# Approximate values from a learned model for possibly hypothetical materials (not first-principles results)

| Formula | Symmetry | System | Method | Remark | Result |
|---|---|---|---|---|---|
| C7H8O2S(104) slab | #2 | - | ML-r2SCAN+rVV10 | - | ionisation energy 5.54 eV |
| Sc2WO6 | #150 | - | ML-r2SCAN | - | ε∞ 4.87 |
| LaCd3As3(010) slab | #40 | from the bulk band edges | ML-HSE06 | - | ionisation energy 4.64 eV |
| SrCa2Ag4Sn4 | #99 | - | ML-r2SCAN | - | B0 54 GPa |
| CuSbP2S6 | #26 | - | ML-r2SCAN+rVV10 | - | formation energy per atom -0.28 eV per atom |
| Pb3Ru4Ge | #166 | - | ML-r2SCAN | - | B0 156 GPa |
| DyErNb2O8 | I41/a | - | ML-HSE06 | - | static dielectric constant κ 20.5 |
| NbGa3/AlGaAs2 (001) contact | - | - | ML-r2SCAN with HSE06 band edges | this method failed a lab check | n-type Schottky barrier height 0.83 eV |
| Ca0.74Zr0.15La0.08Mg0.03 glass | - | - | ML-r2SCAN | a learned potential made the glass; the modulus is about 15% above a fully relaxed glass's | Young's modulus E 19.6 GPa |
| C2H6N8O4 | #5 | - | ML-r2SCAN+rVV10 | - | conduction-band effective mass 8.7 m_0 |
| Rh8PdS8 | Fm-3m | Rh and Pd on each other's sites, charge: 0 | ML-r2SCAN | - | antisite pair formation energy (nearby sites) 0.61 eV |
| PdS8Cl2 | #61 | - | ML-r2SCAN+rVV10 | - | hole effective mass 2.65 m_0 |
| LiRuAl2 | #225 | - | ML-r2SCAN | - | modulus of rigidity (G) 68 GPa |
| NiOsF6 | #148 | - | ML-r2SCAN+U | - | modulus of rigidity (G) 29.3 GPa |
| K2CrOF5 | #63 | - | ML-r2SCAN+U | - | hole effective mass 30.8 m_0 |
| GeTe (100) (Fm-3m) on top of Ta2Si (112) (I4/mcm) | - | - | ML-r2SCAN+rVV10 | this method failed a lab check | work per unit area to separate the interface into two free surfaces 2.64 J m⁻² |